Formula  Space group  Method  Conduction spin splitting coefficient α [eV Å]
orthorhombic LiMg$_{3}$BiTe$_{2}$  Pmn2$_{1}$  ML-r²SCAN with spin–orbit coupling  0.155